Estimates from a network trained on simulations for known or invented materials

We ran ML-r2SCAN on Au4Zn2Al5 in C2/m and found that its reflectance at 550 nm is 64 %.
We ran ML-r2SCAN on Rb2Au2Sn in Fdd2 and found that its volume per atom is 34 Å^3/atom.
When NbF4 in C2/m is calculated with ML-r²SCAN+rVV10 and r²SCAN, the integrated molar absorption coefficient of the strongest IR band is 834 km/mol.
We ran ML-r²SCAN+rVV10 on F2 I1 Nb1 O1 in C2 and found that its energy of formation including the spin-orbit interaction is -2.6 eV per atom.
We ran ML-r²SCAN+rVV10 on Ag10 Li5 Se24 in P6_3/mmc and found that its volume per atom is 23 Å^3/atom.
When Zn2CuNiPt4 in Pmmm is calculated with ML-r2SCAN, the magnetic ordering temperature in the mean-field approximation is 276 K.
When Ga4 Mo5 Pd1 in P4/mmm is calculated with ML-r2SCAN, the reflectance at 550 nm is 55 %.
When the NiAl(110)/In2O3(01−12) (corundum type) interface is calculated with ML-r²SCAN+rVV10 (remark: this method failed a lab check), the contact angle is 91 °.